Surrogate-model predictions

InGaZnO4 (P2/m), Re_Zn-Si_In complex, an ordered alloy by surrogate HSE06 => E_B (neutral) -0.17 eV
bixbyite In2O3, nearest-neighbor pair of I at an O site and an Al atom occupying an In site by surrogate HSE06 => energy gain upon Al_In(0) + I_O(+3) → Al_In–I_O(+3) 0.91 eV